formula; symmetry; case; method; remark; result
ZrTi2O6; I222; -; ML-r2SCAN+U; -; mean electron mass 3.7 m_e
sodium lithium bromide NaLiBr2; P2_1/c; (100) slab; ML-r2SCAN+U+rVV10; -; surface energy 0.26 J/m2
platinum gold telluride Pt5Au2Te; I4/mcm; -; ML-DFT-r2SCAN; -; plasma frequency 3.67 eV
BaSrZnSe3; Pnma; -; ML-r2SCAN and r2SCAN+rVV10; -; electronic permittivity 5.46
Nb2GaSi3; Amm2; (001) surface; ML-DFT-r2SCAN; -; surface energy 1.73 J/m2
film of Pt(111) [Fm-3m] on Ga4GeO8(20-1) [C2/m]; -; -; ML-r2SCAN+rVV10; this method failed a lab check; work of separation 0.62 J/m²
cadmium tin bromide CdSn2Br6; C2/m; -; ML-r2SCAN+rVV10; -; hole mass 1.37 m_e
amorphous SiO2-GeO2-HfO2-MgO (19 mol% GeO2, 18 mol% HfO2 and 16 mol% MgO, balance SiO2); -; -; ML-r2SCAN+rVV10; a learned potential made the glass; Young's modulus 81 GPa